Neural-network predictions

Crystal  Symmetry  System  Method  Remark  Result
Au$_{2}$ZnF$_{8}$  P2$_{1}$/c, monoclinic  -  ML-DFT-r2SCAN  -  modulus of rigidity (G) 16 GPa
SrMn$_{2}$O$_{8}$  Fddd, orthorhombic  -  ML-DFT-r2SCAN  -  K$_{0}$ 54 GPa
dipotassium trithionate  Pnma, orthorhombic  vacancy-mediated K self-diffusion, ion charge: 2, path: the easiest  ML-r2SCAN on a learned potential's paths  -  migration energy ΔE$_{m}$ 0.5 eV
La$_{0.5}$Bi$_{0.5}$ScO$_{3}$/PbTiO$_{3}$ heterojunction (substrate: PbTiO$_{3}$(001))  -  -  an ML model of a dielectric-dependent hybrid + SOC  this method failed a lab check  conduction-band edge of PbTiO$_{3}$ above that of La$_{0.5}$Bi$_{0.5}$ScO$_{3}$ -1.2 eV
Rb$_{4}$CdSiSn$_{2}$S$_{8}$  Fddd, orthorhombic  -  ML-r2SCAN+rVV10  -  estimated E$_{g}$ 2.4 eV
melt-quenched amorphous Mo-Fe-B (33 at.% Fe and 22 at.% B, balance Mo)  -  -  ML-DFT-r2SCAN  a learned potential made the glass  energy of formation ΔE$_{f}$ 0.1 eV/atom
LaNi$_{5}$/GaN (000-1) Schottky contact  -  -  ML-DFT-r2SCAN  -  specific interfacial energy 1.1 J m⁻²
Cu$_{2}$PdMn  P4/mmm, tetragonal  -  ML-DFT-r2SCAN  -  estimated E$_{g}$ 0.0 eV
(01-12) Ni$_{3}$Ce surface  R-3m, rhombohedral  -  ML-DFT-r2SCAN  -  surface energy 1.6 J m⁻²
Sn$_{3}$Ni$_{2}$O$_{8}$  P-1, triclinic  -  ML-r2SCAN+U and HSE06  -  static dielectric constant ε$_{0}$ 10
Cu4ZrO4  R-3  -  ML-DFT-r2SCAN  -  hole effective mass 5 m_0
Mn3WO5  I-4  -  ML-r2SCAN+U  -  estimated E$_{g}$ 1.1 eV